Task: estimate the ML-r2SCAN+rVV10 result for Cs2OTeBr4 [Cmcm].
Answer: effective hole mass 3 m0